ML estimates for materials that may not exist (not simulated directly).

With ML-r²SCAN with HSE06 band edges, we obtain for substitutional tantalum on the hafnium site (Ta_Hf) in ordered Hf0.75Zr0.25O2 (P1, no. 1) (growth conditions giving the lowest defect formation energy) (remark: further charges may be stable) a formation energy with the Fermi level at midgap of -0.53 eV.